{"compound": "Ca2LaVO6", "space_group": "Cmc21", "system": "Mo on V's site", "method": "ML-r2SCAN with HSE06 band edges", "remark": "further charges may be stable", "transition level above valence band (0/-1) [eV]": 4.26}
{"compound": "Bi7 Cs3 Se12", "space_group": "Cm", "system": "As atom occupying a Se lattice site", "method": "ML-HSE06", "remark": "further charges may be stable", "transition level above valence band (0/-1) [eV]": 0.13}
{"compound": "alpha-trigermanium tetranitride", "system": "Bi atom occupying a Ge lattice site", "method": "ML-r2SCAN with HSE06 band edges", "remark": "further charges may be stable", "transition level above valence band (0/-1) [eV]": 2.00}
{"compound": "Al1 Bi1 Se3", "space_group": "Pnma", "system": "Mg atom occupying an Al lattice site", "method": "ML-HSE06", "remark": "further charges may be stable", "transition level above valence band (0/-1) [eV]": 0.14}